Estimates from a network trained on simulations for possibly hypothetical materials:

## amorphous Pt62La38 oxide
ML-r2SCAN results
remark: a learned potential made the glass
per-atom formation energy: -2.21 eV atom⁻¹